# Properties predicted by machine learning for known or invented materials

ML-r2SCAN gives amorphous SiO2/HfO2 with a mixed-oxide dipole layer (75% Ta, 25% Sr) (remark: a learned potential made the glass; this method failed a lab check; the HfO2 is largely crystalline) a threshold voltage shift ΔVth of -0.440 V.

ML-r2SCAN with HSE06's shift predicts that a-Ga-Si-La-O (cation ratio Ga:Si:La = 55:32:13) (remark: a learned potential made the glass; this method failed a lab check) has an estimated Tauc bandgap Eg of 4.86 eV.